| Crystal | Space group | Functional | Estimated E_gap [eV] |
|---|---|---|---|
| SrRbTiF6 | P-31c | ML-HSE06 | 3.2 |
| YRhPtMo2 | Cm | ML-HSE06 | 0.0 |
| Na2La3SbO4F8 | C2 | ML-HSE06 | 5.6 |
| La3MnGa5O14 | P321 | an ML model of an optimally tuned hybrid with spin-orbit coupling | 5.0 |
| Cu2ZnSnO4 | I-4 | ML-GW (G0W0 from r2SCAN) | 0.1 |
| CdIn2Cl6 | P312 | ML-HSE06 | 3.2 |
| MoSi2O7 | Cc | ML-HSE06 | 4.7 |
| NaLa2YS5 | R-3c | ML-HSE06 | 2.9 |